# Properties predicted by machine learning for materials that may not exist (not first-principles results)

* P2H8AsNO3 (P2_1, #4): ML-r²SCAN+rVV10 density-of-states mass of conduction electrons 3.1 m_0
* K2RbLiS2 (P-4m2): ML-r²SCAN+rVV10 density-of-states mass of conduction electrons 0.36 m_0
* Mn3V2O5F9 (C2/c): ML-r²SCAN+U density-of-states mass of conduction electrons 6.6 m_0
* Ni5OF8 (C2/m, #12): ML-r²SCAN+U density-of-states mass of conduction electrons 6.6 m_0
* BaPtH6 (R-3m, #166): ML-r2SCAN meta-GGA density-of-states mass of conduction electrons 1.23 m_0
* Gd3AlO6 (Cmc2_1, #36): ML-r2SCAN meta-GGA density-of-states mass of conduction electrons 5.7 m_0
* Mn7GaO10Cl3 (Fm-3m, #225): ML-r²SCAN+U density-of-states mass of conduction electrons 2.44 m_0
* Na4PuO5 (I4/m, #87): ML-r2SCAN meta-GGA density-of-states mass of conduction electrons 16.9 m_0
* Ra2NiWO6 (Fm-3m, #225): ML-r²SCAN+U density-of-states mass of conduction electrons 5.7 m_0
* Ni3Fe2Zr2SiO12 (I4_1/acd, #142): ML-r²SCAN+U density-of-states mass of conduction electrons 14.8 m_0
* Mg4ZrN4 (P-1, #2): ML-r2SCAN meta-GGA density-of-states mass of conduction electrons 0.37 m_0
* ilmenite potassium metaantimonate: ML-r2SCAN meta-GGA density-of-states mass of conduction electrons 0.44 m_0
* Ti3O5(SnO3) (P1, #1): ML-r2SCAN meta-GGA density-of-states mass of conduction electrons 2.9 m_0
* Mn3SO4F8 (Pm, #6): ML-r²SCAN+U density-of-states mass of conduction electrons 4.7 m_0
* KScMnS3 (Cmcm, #63): ML-r²SCAN+rVV10 density-of-states mass of conduction electrons 3.5 m_0
* minyulite (KAl2(PO4)2F·4H2O): ML-r²SCAN+rVV10 density-of-states mass of conduction electrons 0.51 m_0